Surrogate-model predictions

{"compound": "zinc-blende InP", "system": "vacancy-mediated Mn diffusion on the In sublattice, q=-1", "method": "ML-estimated DFT-r2SCAN", "migration barrier [eV]": 1.85}
{"compound": "LaAlO3", "space_group": "R-3c", "system": "Fe migration by the interstitial mechanism, rhombohedral, charge +1", "method": "ML-DFT-r2SCAN", "migration barrier [eV]": 1.88}
{"compound": "InGaZnO4", "space_group": "P2/m", "system": "Ba-Nb pair (Ba_Ga–Nb_Ga), atomically ordered alloy", "method": "estimated DFT-HSE06", "binding energy (positive if they attract) (Ba_Ga(+1) + Nb_Ga(+2) → Ba_Ga–Nb_Ga(+3)) [eV]": -0.25}
{"compound": "α-quartz SiO2", "space_group": "P3221", "system": "vacancy-Cr pair (Vac_Si–Cr_i)", "method": "estimated DFT-HSE06", "remark": "shallow levels aren't counted", "transition level above valence band (-1/-2) [eV]": 5.01}
{"compound": "wurtzite AlN", "space_group": "P63mc", "system": "Mn on Al's site next to Re on Al's site", "method": "ML-predicted DFT-HSE06", "remark": "shallow levels aren't counted", "transition level above valence band (+2/+1) [eV]": 1.45}
{"compound": "hcp Ti", "system": "vacancy-mediated Br diffusion on the Ti sublattice", "method": "ML-DFT-r2SCAN", "migration barrier [eV]": 1.01}
{"compound": "corundum Al2O3", "system": "Fe_i diffusion, q=0", "method": "ML-predicted DFT-HSE06", "migration barrier [eV]": 1.99}
{"compound": "β-Ga2O3", "space_group": "C2/m", "system": "Mo on Ga's site next to P on O's site", "method": "ML-DFT-HSE06", "binding energy (positive if they attract) (Mo_Ga(+1) + P_O(-1) → Mo_Ga–P_O(0)) [eV]": 0.93}
{"compound": "zinc-blende ZnTe", "system": "Hf_i diffusion, q=+4", "method": "ML-estimated DFT-r2SCAN", "migration barrier [eV]": 1.59}
{"compound": "zinc-blende CdTe", "system": "vacancy-mediated W diffusion on the Cd sublattice, q=+2", "method": "ML-predicted DFT-r2SCAN", "migration barrier [eV]": 1.75}
{"compound": "monoclinic HfO2", "system": "Ta-Co pair (Ta_Hf–Co_i)", "method": "estimated DFT-HSE06", "remark": "shallow levels aren't counted", "transition level above valence band (+2/+1) [eV]": 3.8}
{"compound": "BN", "space_group": "F-43m", "system": "C on N's site next to Mg on B's site", "method": "estimated DFT-HSE06", "remark": "shallow levels aren't counted", "transition level above valence band (+1/0) [eV]": 0.43}
{"compound": "carbon", "space_group": "Fd-3m, cubic", "system": "complex of interstitial N and a substitutional Mn atom", "method": "ML-DFT-HSE06", "remark": "shallow levels aren't counted", "transition level above valence band (+1/0) [eV]": 1.89}
{"compound": "CuAu-I ordered InGaAs2", "space_group": "P-4m2", "system": "La on In's site next to Sr on Ga's site, an ordered alloy", "method": "surrogate DFT-HSE06", "binding energy (positive if they attract) (Fermi level at mid-gap) [eV]": -0.12}
{"compound": "AlAs", "space_group": "F-43m", "system": "W migration by the interstitial mechanism, zinc-blende, charge +4", "method": "ML-predicted DFT-HSE06", "migration barrier [eV]": 1.94}
{"compound": "wurtzite ZnO", "space_group": "P63mc", "system": "C on O's site next to interstitial Fe", "method": "ML-estimated DFT-HSE06", "binding energy (positive if they attract) (Fermi level at the valence band's top) [eV]": -0.98}
{"compound": "rutile SnO2", "system": "Cr_i diffusion, q=+1", "method": "ML-estimated DFT-r2SCAN", "migration barrier [eV]": 0.43}
{"compound": "diamond cubic Si", "space_group": "Fd-3m", "system": "Ag-As pair (Ag_Si–As_Si)", "method": "estimated DFT-HSE06", "remark": "shallow levels aren't counted", "transition level above valence band (0/-1) [eV]": 0.83}
{"compound": "wurtzite GaN", "space_group": "P63mc", "system": "Cu-Fe pair (Cu_i–Fe_i)", "method": "ML-predicted DFT-HSE06", "remark": "shallow levels aren't counted", "transition level above valence band (+3/+2) [eV]": 0.46}
{"compound": "ceria (CeO2)", "space_group": "Fm-3m", "system": "C on O's site next to Cl on O's site", "method": "ML-predicted DFT-HSE06", "binding energy (positive if they attract) (C_O(0) + Cl_O(+1) → C_O–Cl_O(+1)) [eV]": 0.57}
{"compound": "HfZrO4", "space_group": "Pc", "system": "In-In pair (In_Zr–In_Zr), atomically ordered alloy", "method": "ML-DFT-HSE06", "binding energy (positive if they attract) (In_Zr(0) + In_Zr(0) → In_Zr–In_Zr(0)) [eV]": 0.92}
{"compound": "fluorite-type CaF2", "system": "vacancy-mediated Cu diffusion on the Ca sublattice, q=-2", "method": "ML-estimated DFT-r2SCAN", "migration barrier [eV]": 1.86}
{"compound": "zinc-blende GaP", "system": "Pd_i diffusion, q=+1", "method": "estimated DFT-r2SCAN", "migration barrier [eV]": 0.43}
{"compound": "monoclinic ZrO2", "space_group": "P21/c", "system": "Cd on Zr's site next to interstitial H", "method": "ML-estimated DFT-HSE06", "remark": "shallow levels aren't counted", "transition level above valence band (-1/-3) [eV]": 4.53}